At the ML-r2SCAN level, a (0 0 1)-oriented tetragonal Zr4CN4 surface in I4/m shows an ionization potential (IP) of 4.14 eV.
According to ML-r2SCAN+U, the (001) surface of Ni(BrO3)2 in P21/c has an ionization potential (IP) of 7.37 eV.